Surrogate-model predictions

CuAu(101)/BaF2(110) (fluorite structure) was studied in ML-r2SCAN+rVV10 (remark: this method failed a lab check: a work of adhesion's change between two substrates), where its work of separation equals 0.4 J/m².
Within ML-r2SCAN+rVV10, P63/mmc Ta3AlC2(0001) on top of I-42d AgInSe2(103) (remark: this method failed a lab check: work of separation) is found to have a work of separation of 2.7 J/m².
Within ML-r2SCAN+rVV10, Pnma TiB(001) on top of P63/mmc Ti(10-10) is found to have a work of separation of 5.7 J/m².
Pm-3m SrMg(100) on Pa-3 MgSe2(100) was studied in ML-r2SCAN+rVV10 (remark: this method failed a lab check: work of separation), where its work of separation equals 3.3 J/m².
Ga(010) on SiC(110) (zinc blende structure) was studied in ML-r2SCAN+rVV10 (remark: this method failed its lab check), where its work of separation equals 2.6 J/m².
P6/mmm YbSi2(10-11) on top of P63/mmc Pr(0001) was studied in ML-r2SCAN+rVV10, where its work of separation equals 2.1 J/m².
P4/mbm Hf3Ge2(100) on top of Cmcm InBr(010) was studied in ML-r2SCAN+rVV10 (remark: this method failed a lab check: work of separation), where its work of separation equals 1.5 J/m².
Within ML-r2SCAN+rVV10, C2/m CuAl(001) on C2/m CoGe(100) is found to have a work of separation of 2.6 J/m².
I4/mmm SrGa4(112) on top of P6/mmm TaB2(10-12) was studied in ML-r2SCAN+rVV10, where its work of separation equals 2.7 J/m².
I41/a CaZnF4(112) on R-3m TlBiS2(0001) was studied in ML-r2SCAN+rVV10, where its work of separation equals 0.3 J/m².
F-43m InAs(110) on top of I4/mcm Ba3SiO5(112) was studied in ML-r2SCAN+rVV10, where its work of separation equals 0.6 J/m².
Within ML-r2SCAN+rVV10, P63/mmc Lu(0001) on top of P-31c Ti6O(0001) is found to have a work of separation of 3.5 J/m².